# Predictions of a model fitted to DFT for known or invented materials

compound & symmetry & functional & C$_{33}$ [GPa] \\
\hline
Sr(VO)$_{2}$(TeO$_{4}$)$_{2}$ & Fdd2, No. 43 & ML-r²SCAN+U and HSE06 & 109 \\
V$_{3}$NiB$_{7}$ (vanadium nickel boride) & Cmcm, No. 63 & ML-DFT-r2SCAN & 567 \\
SrPt$_{2}$GdO$_{6}$ (strontium platinum gadolinium oxide) & R3, No. 146 & ML-DFT-r2SCAN & 177 \\
TmAl3C3 & P63/mmc & ML-DFT-r2SCAN & 352 \\
La5Zn4Pd2 & P-42m & ML-DFT-r2SCAN & 72 \\
Al3Rh3O11 & P-3m1 & ML-DFT-r2SCAN & 337 \\
scandium(III) molybdate & P2/c, No. 13 & ML-DFT-r2SCAN & 152 \\
intermetallic WMnPd$_{6}$ & P4/mmm, No. 123 & ML-DFT-r2SCAN & 267 \\